Output of a DFT surrogate (not calculations):

PbSnO3/LaAl0.5Sc0.5O3 on K0.5Ag0.5TaO3(001) by an ML model of a dielectric-dependent hybrid + SOC (remark: this method failed a lab check) → hole barrier from the first layer into the second 0.55 eV
PbTiO3/PbTi0.75Zr0.25O3 heterostructure, strained to SrTiO3 (001) by an ML model of a dielectric-dependent hybrid + SOC (remark: this method failed a lab check) → hole barrier from the first layer into the second 0.06 eV
Pb0.5Sr0.5HfO3/SrTiO3 heterostructure, strained to GdScO3 (001) by an ML model of a dielectric-dependent hybrid + SOC (remark: this method failed a lab check) → hole barrier from the first layer into the second 0.57 eV
SrSnO3/Pb0.5Ba0.5TiO3 heterostructure, strained to AgNbO3 (001) by an ML model of a dielectric-dependent hybrid + SOC (remark: this method failed a lab check) → hole barrier from the first layer into the second -1.72 eV
LaSc0.25Al0.75O3/CaSnO3 heterostructure, strained to SrTiO3 (001) by an ML model of a dielectric-dependent hybrid + SOC (remark: this method failed a lab check) → hole barrier from the first layer into the second 0.76 eV
β-Ga0.75Al1.25O3/β-Ga1.5Al0.5O3 heterostructure, strained to β-Al0.75In0.25GaO3 (001) by an ML model of a dielectric-dependent hybrid + SOC (remark: this method failed a lab check) → hole barrier from the first layer into the second -0.21 eV
Ba0.5Pb0.5Zr0.25Hf0.75O3/NaSbO3 heterostructure, strained to AgNbO3 (001) by an ML model of a dielectric-dependent hybrid + SOC (remark: this method failed a lab check) → hole barrier from the first layer into the second 1.34 eV
Y0.5La0.5ScO3/Ba0.5Ca0.5Zr0.25Hf0.75O3 heterostructure, strained to Ba0.5Sr0.5TiO3 (001) by an ML model of a dielectric-dependent hybrid + SOC (remark: this method failed a lab check) → hole barrier from the first layer into the second 0.55 eV
PbGeO3/BaGe0.5Sn0.5O3 heterostructure, strained to PbSnO3 (001) by an ML model of a dielectric-dependent hybrid + SOC (remark: this method failed a lab check) → hole barrier from the first layer into the second 0.94 eV
Bi0.5Y0.5ScO3/Pb0.5Sr0.5SnO3 heterostructure, strained to KNbO3 (001) by an ML model of a dielectric-dependent hybrid + SOC (remark: this method failed a lab check) → hole barrier from the first layer into the second 0.45 eV
Pb0.5Sr0.5TiO3/KNb0.5Ta0.5O3 heterostructure, strained to K0.5Ag0.5NbO3 (001) by an ML model of a dielectric-dependent hybrid + SOC (remark: this method failed a lab check) → hole barrier from the first layer into the second 1.01 eV
β-Al0.25In0.25Ga1.5O3/β-Ga1.75In0.25O3 heterostructure, strained to β-AlGaO3 (001) by an ML model of a dielectric-dependent hybrid + SOC (remark: this method failed a lab check) → hole barrier from the first layer into the second 0.01 eV